At the ML-r²SCAN level, the (0001) NdPtGe surface [P6_3/mmc] shows a work function φ of 1.98 eV.

According to ML-r2SCAN+rVV10, LiScU2O4I8 [C2/m] has an elastic shear modulus of 10.4 GPa.

At the ML-r²SCAN level, a neutral O vacancy in TlDy5Hf2(BO3)8 [R-3] (O-rich) shows an E_f of 6.45 eV.

According to ML-r²SCAN, the (211) ZrAu surface [P4/mmm] has an E_surf of 1.59 J/m2.

At the ML-HSE level, an oxygen dopant on a nitrogen site (O_N) in Hf2N2S [P-3m1] (remark: further charges may be stable) shows a (1+/0) CTL above the VBM of 1.74 eV.

At the ML-r2SCAN with HSE06 band edges level, interstitial H in Ca3Al2P4 [C2/c] (in the growth that favours it most) (remark: further charges may be stable) shows a formation energy ΔE_f with the Fermi level at the center of the bandgap of 1.25 eV.

At the ML-r²SCAN level, NaF [Cm] shows a hole effective mass m_h* of 5.9 mₑ.

According to ML-r²SCAN, glassy GaSnZnOx (Ga:Sn:Zn = 49:34:17) (remark: a learned potential made the glass) has an ε(0) of 13.2.

According to ML-r²SCAN, Na8As2Te [R-3m] has an average linear thermal expansivity at T = 300 K of 33.3 ppm/°C.

According to ML-r²SCAN, a neutral vacancy on the indium sublattice (V_In) in CoInCdSiTe4 [I-4] (In-rich chemical potentials) has an E_f of 1.63 eV.

At the ML-r²SCAN level, a neutral vacancy on the oxygen sublattice (V_O) in Pb(OH)Cl [Pnma] (O-rich chemical potentials) shows an E_f of 3.43 eV.

According to ML-r2SCAN with hybrid band edges, the a-Ga0.9Ta0.1O1.6/InAs interface (remark: a learned potential made the glass; this method failed a lab check) has an electron tunneling barrier of 1.61 eV.

According to ML-r2SCAN with HSE06's shift, glassy Ge–Sb–Te–Se (15 at.% Ge, 26 at.% Sb, 37 at.% Te and 22 at.% Se) (remark: a learned potential made the glass; this method failed a lab check) has a predicted optical band gap (Tauc) of 0.80 eV.

At the ML-r2SCAN+rVV10 level, Bi2Hf5N4 [P-3m1] shows a predicted bandgap of 0.00 eV.

According to ML-r²SCAN, the (0001) Ca2Co2Cl surface [P6_3/mmc] has a r²SCAN adsorption energy of F of -2.37 eV.

According to ML-r2SCAN+rVV10 with HSE06 band edges, NdCd(110) deposited on CdTe(110) (remark: this method failed a lab check; 4f levels left out) has an n-type Schottky barrier of 0.04 eV.